Note: every value here is a machine-learned estimate of the named method's result; none was calculated or measured. Some random noise has been added.

The value we adopt for the ML-predicted HSE06 E$_b$ for neutral defects (> 0 is attractive) of substitutional vanadium paired with substitutional La in Ge is 2.8 eV.
ML-predicted HSE06 predicts the binding energy of the complex (energy released on pairing) for neutral pair from neutral constituents for a complex of a F-for-Ge substitution and a Ba-for-Si substitution in zinc blende Si0.5Ge0.5 (No. 216, alloy in an ordered configuration) to be 3.5 eV.
The ML-predicted HSE06 prediction for the Eb for neutral pair from neutral constituents (> 0 is attractive) of substitutional Zr on the Ge site neighboring substitutional Y on the Ge site in zincblende Si0.5Ge0.5 (an ordered alloy) is 1.6 eV.
If ML-predicted HSE06 is used for the vacancy-centred Zn2V cluster in germanium with Zn at an interstitial site attached, the resulting trapping energy (energy released when the neutral cluster binds one more neutral interstitial) is 3.3 eV.
Question: For the Pd_i defect attached to the vacancy-centred N3V cluster in diamond-cubic Ge, what is the interstitial binding energy (relative to the existing neutral cluster and a distant neutral interstitial, positive if bound) in ML-predicted HSE06? Answer: about 2.21 eV.
